Task: estimate the ML-r2SCAN+rVV10 result for amorphous Ta48B46Na6 oxide (remark: a learned potential made the glass).
Answer: avg. bond length 1.820 Å

Q: What does ML-r2SCAN+rVV10 give for amorphous GeAsTe (atomic ratio Ge:As:Te = 27:17:56) (remark: a learned potential made the glass)?
A: The avg. bond length is 2.631 Å.

Q: What does ML-r2SCAN+rVV10 give for amorphous Si–Al–O–N (33.1 at.% Si, 5 at.% Al, 38.4 at.% O and 23.5 at.% N) (remark: a learned potential made the glass)?
A: The avg. bond length is 1.692 Å.

Task: estimate the ML-r2SCAN+rVV10 result for amorphous Y–W–O (30.7 at.% Y, 5.8 at.% W and 63.5 at.% O) (remark: a learned potential made the glass).
Answer: avg. bond length 2.235 Å

Q: What does ML-r2SCAN+rVV10 give for amorphous SiNO (atomic ratio Si:N:O = 47:43:10, 3.486 g/cc) (remark: a learned potential made the glass)?
A: The avg. bond length is 1.762 Å.

Q: What does ML-r2SCAN+rVV10 give for amorphous Si–Ca–Mg–O (19.4 at.% Si, 12.9 at.% Ca, 8.1 at.% Mg and 59.7 at.% O) (remark: a learned potential made the glass)?
A: The avg. bond length is 2.018 Å.

Task: estimate the ML-r2SCAN+rVV10 result for amorphous MgN (atomic ratio Mg:N = 66:34, 2.550 g/cc) (remark: a learned potential made the glass).
Answer: avg. bond length 2.200 Å

Q: What does ML-r2SCAN+rVV10 give for amorphous GeTeSe (atomic ratio Ge:Te:Se = 36:55:9) (remark: a learned potential made the glass)?
A: The avg. bond length is 2.639 Å.

Q: What does ML-r2SCAN+rVV10 give for amorphous Si60Al31Y9 oxynitride with 28% N (remark: a learned potential made the glass)?
A: The avg. bond length is 1.808 Å.

Q: What does ML-r2SCAN+rVV10 give for amorphous Zr71Y29 oxide (remark: a learned potential made the glass)?
A: The avg. bond length is 2.185 Å.

Q: What does ML-r2SCAN+rVV10 give for amorphous Al–Ga–Zr–Ti–O (15.8 at.% Al, 10.2 at.% Ga, 9.4 at.% Zr, 2.3 at.% Ti and 62.3 at.% O) (remark: a learned potential made the glass)?
A: The avg. bond length is 1.937 Å.

Q: What does ML-r2SCAN+rVV10 give for amorphous SiC:H (15 at.% Si, 79 at.% C and 6 at.% H, 2.909 g/cc) (remark: a learned potential made the glass)?
A: The avg. bond length is 1.644 Å.

Task: estimate the ML-r2SCAN+rVV10 result for amorphous As51Ge27Se22 (remark: a learned potential made the glass).
Answer: avg. bond length 2.465 Å

Task: estimate the ML-r2SCAN+rVV10 result for amorphous TaInSe (atomic ratio Ta:In:Se = 56:29:15) (remark: a learned potential made the glass).
Answer: avg. bond length 2.900 Å

Q: What does ML-r2SCAN+rVV10 give for amorphous Al–Hf–Si–O–N (15.1 at.% Al, 14.7 at.% Hf, 11 at.% Si, 29.6 at.% O and 29.6 at.% N) (remark: a learned potential made the glass)?
A: The avg. bond length is 1.944 Å.

Q: What does ML-r2SCAN+rVV10 give for amorphous GeSbTe (atomic ratio Ge:Sb:Te = 45:27:28) (remark: a learned potential made the glass)?
A: The avg. bond length is 2.679 Å.

Task: estimate the ML-r2SCAN+rVV10 result for amorphous Al–B–Si–O–N (17.3 at.% Al, 16.1 at.% B, 6.8 at.% Si, 52 at.% O and 7.8 at.% N) (remark: a learned potential made the glass).
Answer: avg. bond length 1.645 Å

Q: What does ML-r2SCAN+rVV10 give for amorphous Si83P9In4W4 oxide (remark: a learned potential made the glass)?
A: The avg. bond length is 1.653 Å.

Q: What does ML-r2SCAN+rVV10 give for amorphous Si–Zr–O (28.3 at.% Si, 5 at.% Zr and 66.7 at.% O) (remark: a learned potential made the glass)?
A: The avg. bond length is 1.689 Å.

Task: estimate the ML-DFT-r2SCAN result for MoNiZrAl glass (atomic ratio Mo:Ni:Zr:Al = 42:26:22:10) (remark: a learned potential made the glass).
Answer: avg. bond length 2.844 Å

Task: estimate the ML-r2SCAN+rVV10 result for amorphous Al60Y33Ca7 oxynitride with 50% N (remark: a learned potential made the glass).
Answer: avg. bond length 2.095 Å

Q: What does ML-r2SCAN+rVV10 give for amorphous In–Zn–W–Hf–O (13.6 at.% In, 11 at.% Zn, 7.7 at.% W, 4.4 at.% Hf and 63.3 at.% O) (remark: a learned potential made the glass)?
A: The avg. bond length is 2.045 Å.

Q: What does ML-r2SCAN+rVV10 give for amorphous In–Ga–W–O (30.7 at.% In, 3.8 at.% Ga, 3.4 at.% W and 62 at.% O) (remark: a learned potential made the glass)?
A: The avg. bond length is 2.111 Å.

Q: What does ML-DFT-r2SCAN give for CoTaB glass (atomic ratio Co:Ta:B = 63:26:11) (remark: a learned potential made the glass)?
A: The avg. bond length is 2.565 Å.